Estimated by a model fitted to DFT

According to ML-estimated r²SCAN+rVV10, a film of YMg(110) on Ag$_2$MoO$_4$(110) (remark: this method failed a lab check: work of separation) has a W$_{sep}$ of 3.81 J/m^2.
At the ML-estimated r²SCAN+rVV10 level, a film of TlCl(110) on YTaO$_4$(001) shows a W$_{sep}$ of 0.66 J/m^2.
At the ML-estimated r²SCAN+rVV10 level, a film of CuS$_2$(100) on Pb$_2$OClF(010) (remark: this method failed a lab check: work of separation) shows a W$_{sep}$ of 0.37 J/m^2.
According to ML-estimated r²SCAN+rVV10, a film of Zr$_5$Te$_4$(100) on α-W(111) has a W$_{sep}$ of 2.5 J/m^2.
At the ML-estimated r²SCAN+rVV10 level, Pmmn CuTe(001) on P63cm YInO3(10-10) (remark: this method failed a lab check: work of separation) shows a W$_{sep}$ of 0.37 J/m^2.
At the ML-estimated r²SCAN+rVV10 level, P21/c Pb2O3(10-1) on Fm-3m NaCl(100) shows a W$_{sep}$ of 0.38 J/m^2.
According to ML-estimated r²SCAN+rVV10, a film of Ta$_4$AlC$_3$(0001) on RuGa$_2$(001) (remark: this method failed a lab check: work of separation) has a W$_{sep}$ of 4.44 J/m^2.
According to ML-estimated r²SCAN+rVV10, P63/mmc Be(10-10) on Pnma LaAsTe(101) (remark: this method failed a lab check: work of separation) has a W$_{sep}$ of 0.96 J/m^2.
According to ML-estimated r²SCAN+rVV10, P63/mmc Ho(0001) on Pm-3m ScAl3(100) has a W$_{sep}$ of 2.72 J/m^2.
According to ML-estimated r²SCAN+rVV10, a film of K(111) on Au(111) has a W$_{sep}$ of 1.35 J/m^2.
According to ML-estimated r²SCAN+rVV10, Pnma Ca2SiO4(100) on Fm-3m LiCl(100) has a W$_{sep}$ of 0.78 J/m^2.
According to ML-estimated r²SCAN+rVV10, a film of Nb$_2$GaC(0001) on Pd$_3$Sn(111) has a W$_{sep}$ of 4.08 J/m^2.